Estimates for ideal, clean interfaces

surrogate r2SCAN+rVV10 predicts that P63/mmc Er(10-10) on I4/mmm Ba2SnO4(001) (remark: this method failed a lab check: work of separation) has an interface separation energy of 1.37 J/m².